Predictions of a model fitted to DFT for materials that may not exist (not calculations)

* amorphous Y0.61W0.39Ox: ML-r²SCAN+rVV10 (remark: a learned potential made the glass) formation energy -3.16 eV/atom
* amorphous Si0.88Sr0.12Ox: ML-r²SCAN+rVV10 (remark: a learned potential made the glass) formation energy -3.02 eV/atom
* amorphous Hf0.62La0.27Si0.11Ox: ML-r²SCAN+rVV10 (remark: a learned potential made the glass) formation energy -3.69 eV/atom
* amorphous hafnium aluminum zirconium oxynitride (Hf0.76Al0.18Zr0.06O1.057N0.569): ML-r²SCAN+rVV10 (remark: a learned potential made the glass) formation energy -2.91 eV/atom
* amorphous Si0.51Ti0.26Nb0.23Ox: ML-r²SCAN+rVV10 (remark: a learned potential made the glass) formation energy -3.00 eV/atom
* amorphous Al0.94Hf0.06Ox: ML-r²SCAN+rVV10 (remark: a learned potential made the glass) formation energy -3.26 eV/atom
* amorphous Se0.83Nb0.11Ge0.06: ML-r²SCAN+rVV10 (remark: a learned potential made the glass) formation energy -0.16 eV/atom
* amorphous Si57Na26Ta17 oxide: ML-r²SCAN+rVV10 (remark: a learned potential made the glass) formation energy -2.86 eV/atom